Surrogate-model predictions

surrogate r2SCAN+rVV10 gives Fd-3m PrPt2(111) on P42/mnm SnO2(101) (remark: this method failed a lab check: work of separation) a work of separation of 3.67 J/m².

surrogate r2SCAN+rVV10 gives Im-3m V(100) on P63mc InN(11-20) (remark: this method failed a lab check: work of separation) a work of separation of 5.07 J/m².

surrogate r2SCAN+rVV10 predicts that Ru (0001) on an Ag2O (110) substrate (remark: this method failed a lab check: work of separation) has a work of separation of 3.14 J/m².

surrogate r2SCAN+rVV10 predicts that CoPt (001) on a Ni3Sn4 (100) substrate has a work of separation of 3.33 J/m².

surrogate r2SCAN+rVV10 predicts that RhTe (10-10) on a Ti3Al (0001) substrate has a work of separation of 2.92 J/m².

surrogate r2SCAN+rVV10 gives Pm-3m TmAu(111) on P63/mmc Mg(0001) a work of separation of 1.83 J/m².

surrogate r2SCAN+rVV10 gives Ni2Si (001) on a MgTi2O5 (001) substrate (remark: this method failed a lab check: work of separation) a work of separation of 1.61 J/m².

surrogate r2SCAN+rVV10 gives KErTe2 (10-14) on a Ca2Ge (100) substrate a work of separation of 0.86 J/m².